Surrogate-model predictions

* baddeleyite-type HfO2, Ba_Hf-Na_Hf complex: ML-predicted HSE06 binding energy (positive if they attract) (Ba_Hf(0) + Na_Hf(-1) → Ba_Hf–Na_Hf(-1)) 1.96 eV